Surrogate-model predictions for known or invented materials (not simulated directly):

CaY2Co2 in Cmmm
functional: ML-r²SCAN
shear modulus: 22 GPa

Co3Te4 in Fd-3m
functional: ML-r2SCAN+rVV10
shear modulus: 42 GPa

K2TeBr4 in I4/mmm
functional: ML-r2SCAN+rVV10
shear modulus: 7 GPa

Be4V3Fe3NiO17 in C2/m
functional: ML-r2SCAN+U
shear modulus: 81 GPa